A fitted model's guesses for possibly hypothetical materials

Q: What does ML-r2SCAN meta-GGA give for the magnesium nitride Mg₃N₂ (#167) (remark: without LO-TO splitting)?
A: The top optical phonon is 602 cm-1.